## Hf8V4Au4BrN3 (P4/mmm)
ML-r2SCAN results
minimum Drude plasma frequency over polarization directions: 1.3 eV

## Hf2TiAu3 (P4mm)
ML-r2SCAN results
minimum Drude plasma frequency over polarization directions: 2.2 eV

## Y2Ag3Sn (Pmm2)
ML-r2SCAN results
minimum Drude plasma frequency over polarization directions: 3.3 eV

## GaTcNi2IrPt4 (P2/c)
ML-r2SCAN results
minimum Drude plasma frequency over polarization directions: 2.9 eV

## Cu$_4$Ga$_2$La$_6$Sr$_3$ (#166)
ML-r2SCAN results
minimum Drude plasma frequency over polarization directions: 1.6 eV

## Mg$_4$NS (#12)
ML-r2SCAN results
minimum Drude plasma frequency over polarization directions: 1.8 eV

## Y6Ge2AsTe3 (C2/m)
ML-r2SCAN+rVV10 results
minimum Drude plasma frequency over polarization directions: 2.8 eV

## Ru$_4$Zn$_3$Ge (#166)
ML-r2SCAN results
minimum Drude plasma frequency over polarization directions: 5.1 eV